Learned estimates of DFT results for materials that may not exist (not calculations):

ML-r2SCAN+U run on NiTi₂O₅ [#146] finished: site magnetic moment (max.) = 1.7 Bohr magnetons
ML-r2SCAN+U run on Cr₂O₃(VO₄) [#4] finished: site magnetic moment (max.) = 1.6 Bohr magnetons